Learned estimates of DFT results for real and hypothetical materials (not first-principles results).

Within ML-DFT (r2SCAN), trigonal Hf10 Ru7 (No. 162) is found to have a real dielectric function ε1(633 nm) of 6.4.
tetragonal As4 Cr4 Fe11 Mn3 (No. 127) was studied in ML-DFT (r2SCAN), where its Fermi velocity vF (rms) equals 1.78 ×10⁵ m/s.